# ML estimates (not calculations)

ML-DFT-r2SCAN run on Al₃Sr deposited on a-SiO₂ (remark: a learned potential made the glass; this method failed a lab check) finished: effective work function = 3.04 eV
ML-DFT-r2SCAN run on Y₃Ni deposited on a-ZrO₂ (remark: a learned potential made the glass; this method failed a lab check) finished: effective work function = 3.58 eV
ML-DFT-r2SCAN run on NbPt deposited on a-ZrO₂ (remark: a learned potential made the glass; this method failed a lab check) finished: effective work function = 4.15 eV
ML-DFT-r2SCAN run on crystalline Nb3HfC4 on amorphous SiO2 (remark: a learned potential made the glass; this method failed a lab check) finished: effective work function = 4.01 eV
ML-DFT-r2SCAN run on crystalline Ru₃Al deposited on a-Al₂O₃, interfacial oxygen 4.5 nm⁻² (remark: a learned potential made the glass; this method failed a lab check) finished: effective work function = 5.05 eV
ML-DFT-r2SCAN run on Tl3Sn on amorphous HfO2 (remark: a learned potential made the glass; this method failed a lab check) finished: effective work function = 3.94 eV
ML-DFT-r2SCAN run on crystalline Zr3Ir on amorphous HfSiO4 (remark: a learned potential made the glass; this method failed a lab check) finished: effective work function = 3.91 eV
ML-DFT-r2SCAN run on Mo₃Ag deposited on a-Al₂O₃ (remark: a learned potential made the glass; this method failed a lab check) finished: effective work function = 3.99 eV
ML-DFT-r2SCAN run on AlAg deposited on a-SiO₂ (remark: a learned potential made the glass; this method failed a lab check) finished: effective work function = 3.98 eV
ML-DFT-r2SCAN run on crystalline MoNb deposited on a-HfO₂ (remark: a learned potential made the glass; this method failed a lab check) finished: effective work function = 3.89 eV
ML-DFT-r2SCAN run on crystalline W₃ZrN₄ deposited on a-HfO₂, interfacial oxygen 7 nm⁻² (remark: a learned potential made the glass; this method failed a lab check) finished: effective work function = 4.81 eV
ML-DFT-r2SCAN run on crystalline Nb₃YC₄ deposited on a-ZrO₂ (remark: a learned potential made the glass; this method failed a lab check) finished: effective work function = 3.84 eV
ML-DFT-r2SCAN run on crystalline W₃AlC₄ deposited on a-HfO₂ (remark: a learned potential made the glass; this method failed a lab check) finished: effective work function = 4.12 eV
ML-DFT-r2SCAN run on crystalline HfY deposited on a-Al₂O₃ (remark: a learned potential made the glass; this method failed a lab check) finished: effective work function = 3.33 eV
ML-DFT-r2SCAN run on Sc₃Ti deposited on a-Al₂O₃, interfacial oxygen 2 nm⁻² (remark: a learned potential made the glass; this method failed a lab check) finished: effective work function = 3.40 eV
ML-DFT-r2SCAN run on Ca₃Y deposited on a-ZrO₂ (remark: a learned potential made the glass; this method failed a lab check) finished: effective work function = 3.54 eV
ML-DFT-r2SCAN run on Ni₃Hf deposited on a-Al₂O₃ (remark: a learned potential made the glass; this method failed a lab check) finished: effective work function = 4.10 eV
ML-DFT-r2SCAN run on crystalline Ti₃MoN₄ deposited on a-HfO₂ (remark: a learned potential made the glass; this method failed a lab check) finished: effective work function = 3.76 eV
ML-DFT-r2SCAN run on crystalline Ti₃NbC₄ deposited on a-Al₂O₃, interfacial oxygen 4.5 nm⁻² (remark: a learned potential made the glass; this method failed a lab check) finished: effective work function = 3.81 eV
ML-DFT-r2SCAN run on largely disordered MoTl deposited on a-ZrO₂, interfacial oxygen 2 nm⁻² (remark: a learned potential made the glass; this method failed a lab check) finished: effective work function = 4.24 eV
ML-DFT-r2SCAN run on largely disordered HfPb deposited on a-HfSiO₄ (remark: a learned potential made the glass; this method failed a lab check) finished: effective work function = 4.02 eV
ML-DFT-r2SCAN run on PtBe deposited on a-ZrO₂ (remark: a learned potential made the glass; this method failed a lab check) finished: effective work function = 4.20 eV
ML-DFT-r2SCAN run on crystalline CrMo deposited on a-Al₂O₃ (remark: a learned potential made the glass; this method failed a lab check) finished: effective work function = 4.13 eV
ML-DFT-r2SCAN run on Mg on amorphous SiO2 (remark: a learned potential made the glass; this method failed a lab check) finished: effective work function = 3.37 eV